Surrogate-model predictions

At the surrogate r2SCAN+rVV10 level, cubic LaRu₂(110) on cubic Pt(110) shows a work of interfacial separation of 5.06 J/m2. At the surrogate r2SCAN+rVV10 level, tetragonal Mn₂Au(110) on hexagonal CdS(10-10) (remark: this method failed a lab check: work of separation) shows a work of interfacial separation of 1.11 J/m2. According to surrogate r2SCAN+rVV10, hexagonal Ta₃AlC₂(0001) on hexagonal ZrNi₃(10-10) has a work of interfacial separation of 5.25 J/m2. According to surrogate r2SCAN+rVV10, tetragonal Sr₂Nb₅O₉(001) on cubic BaZrO₃(100) (remark: this method failed a lab check: work of separation) has a work of interfacial separation of 2.71 J/m2. At the surrogate r2SCAN+rVV10 level, hexagonal Pm(0001) on orthorhombic OsAs₂(010) (remark: this method failed a lab check: work of separation) shows a work of interfacial separation of 3.03 J/m2. According to surrogate r2SCAN+rVV10, orthorhombic Sr₂Sn(001) on tetragonal PbClF(001) has a work of interfacial separation of 0.71 J/m2. At the surrogate r2SCAN+rVV10 level, Ce(111)/SrO(110) (remark: this method failed a lab check: a work of adhesion's change between two substrates) shows a work of separation (WoS) of 1.83 J/m2. According to surrogate r2SCAN+rVV10, hexagonal NbSi₂(10-10) on orthorhombic NiB(111) has a work of interfacial separation of 3.33 J/m2.